Surrogate-model predictions for materials that may not exist (not simulated directly)

With ML-r2SCAN+rVV10 with HSE06 band edges, we obtain for ML platinum diselenide in contact with vanadium nitride (100) (remark: this method failed a lab check) a barrier height ΦBn of 0.52 eV.
With ML-r2SCAN+rVV10 with HSE06 band edges, we obtain for ML hafnium diselenide in contact with tantalum diselenide (remark: this method failed a lab check) a barrier height ΦBn of 0.77 eV.
Calculations on ML palladium diselenide in contact with platinum(111) with ML-r2SCAN+rVV10 with HSE06 band edges (remark: this method failed a lab check) yield a barrier height ΦBn of 1.05 eV.
Calculations on ML bismuth selenide in contact with hafnium nitride (100) with ML-r2SCAN+rVV10 with HSE06 band edges (remark: this method failed a lab check) yield a barrier height ΦBn of -0.88 eV.
Calculations on ML antimony telluride in contact with ruthenium(10-11) with ML-r2SCAN+rVV10 with HSE06 band edges (remark: this method failed a lab check) yield a barrier height ΦBn of -0.17 eV.
With ML-r2SCAN+rVV10 with HSE06 band edges, we obtain for ML tungsten diselenide in contact with CuZn(110) (remark: this method failed a lab check) a barrier height ΦBn of 0.66 eV.
Calculations on ML gallium telluride in contact with magnesium(0001) with ML-r2SCAN+rVV10 with HSE06 band edges (remark: this method failed a lab check) yield a barrier height ΦBn of 0.44 eV.
With ML-r2SCAN+rVV10 with HSE06 band edges, we obtain for ML molybdenum disulfide in contact with palladium(100) (remark: this method failed a lab check) a barrier height ΦBn of 0.94 eV.
Calculations on ML gallium selenide in contact with osmium(0001) with ML-r2SCAN+rVV10 with HSE06 band edges (remark: this method failed a lab check) yield a barrier height ΦBn of 0.87 eV.
Calculations on ML germanium selenide in contact with palladium(111) with ML-r2SCAN+rVV10 with HSE06 band edges (remark: this method failed a lab check) yield a barrier height ΦBn of 0.91 eV.
With ML-r2SCAN+rVV10 with HSE06 band edges, we obtain for ML bismuth oxyiodide in contact with cadmium(10-10) (remark: this method failed a lab check) a barrier height ΦBn of -0.42 eV.
Calculations on ML gallium telluride in contact with titanium ditelluride with ML-r2SCAN+rVV10 with HSE06 band edges (remark: this method failed a lab check) yield a barrier height ΦBn of 1.33 eV.
With ML-r2SCAN+rVV10 with HSE06 band edges, we obtain for monolayer InSe on Mo(100) (remark: this method failed a lab check) a barrier height ΦBn of 1.05 eV.
Calculations on ML zirconium nitride chloride in contact with antimony(0001) with ML-r2SCAN+rVV10 with HSE06 band edges (remark: this method failed a lab check) yield a barrier height ΦBn of 0.22 eV.
With ML-r2SCAN+rVV10 with HSE06 band edges, we obtain for ML palladium diselenide in contact with nickel disilicide (111) (remark: this method failed a lab check) a barrier height ΦBn of 0.98 eV.
With ML-r2SCAN+rVV10 with HSE06 band edges, we obtain for ML antimonene in contact with scandium(10-10) (remark: this method failed a lab check) a barrier height ΦBn of 1.27 eV.
With ML-r2SCAN+rVV10 with HSE06 band edges, we obtain for ML gallium telluride in contact with nickel disilicide (110) (remark: this method failed a lab check) a barrier height ΦBn of 0.86 eV.
Calculations on ML tungsten diselenide in contact with nickel(110) with ML-r2SCAN+rVV10 with HSE06 band edges (remark: this method failed a lab check) yield a barrier height ΦBn of 0.79 eV.
Calculations on ML MoSSe (Se side down) in contact with nickel ditelluride with ML-r2SCAN+rVV10 with HSE06 band edges (remark: this method failed a lab check) yield a barrier height ΦBn of 0.96 eV.
Calculations on ML molybdenum diselenide in contact with hafnium(10-10) with ML-r2SCAN+rVV10 with HSE06 band edges (remark: this method failed a lab check) yield a barrier height ΦBn of 0.87 eV.
Calculations on monolayer BiOCl on Y(0001) with ML-r2SCAN+rVV10 with HSE06 band edges (remark: this method failed a lab check) yield a barrier height ΦBn of 0.33 eV.
Calculations on ML α-In2Se3 (octahedral indium down) in contact with nickel disilicide (111) with ML-r2SCAN+rVV10 with HSE06 band edges (remark: this method failed a lab check) yield a barrier height ΦBn of -0.44 eV.
With ML-r2SCAN+rVV10 with HSE06 band edges, we obtain for ML WSi2N4 in contact with gold(111) (remark: this method failed a lab check) a barrier height ΦBn of 1.56 eV.
With ML-r2SCAN+rVV10 with HSE06 band edges, we obtain for ML zirconium nitride chloride in contact with vanadium ditelluride (remark: this method failed a lab check) a barrier height ΦBn of 0.28 eV.
With ML-r2SCAN+rVV10 with HSE06 band edges, we obtain for ML WSi2N4 in contact with AuIn2(111) (remark: this method failed a lab check) a barrier height ΦBn of 0.87 eV.
With ML-r2SCAN+rVV10 with HSE06 band edges, we obtain for monolayer MoSi2N4 on PdBi2 (remark: this method failed a lab check) a barrier height ΦBn of 0.16 eV.
With ML-r2SCAN+rVV10 with HSE06 band edges, we obtain for ML WSi2N4 in contact with nickel ditelluride (remark: this method failed a lab check) a barrier height ΦBn of 1.59 eV.
With ML-r2SCAN+rVV10 with HSE06 band edges, we obtain for ML tin diselenide in contact with molybdenum disilicide (110) (remark: this method failed a lab check) a barrier height ΦBn of 0.10 eV.
Calculations on monolayer WSi2N4 on TiC(100) with ML-r2SCAN+rVV10 with HSE06 band edges (remark: this method failed a lab check) yield a barrier height ΦBn of 1.39 eV.
Calculations on ML zirconium trisulfide in contact with zinc(0001) with ML-r2SCAN+rVV10 with HSE06 band edges (remark: this method failed a lab check) yield a barrier height ΦBn of 0.09 eV.
Calculations on monolayer HfSe2 on TiN(100) with ML-r2SCAN+rVV10 with HSE06 band edges (remark: this method failed a lab check) yield a barrier height ΦBn of 0.14 eV.
With ML-r2SCAN+rVV10 with HSE06 band edges, we obtain for ML platinum disulfide in contact with nickel monoaluminide (110) (remark: this method failed a lab check) a barrier height ΦBn of 1.22 eV.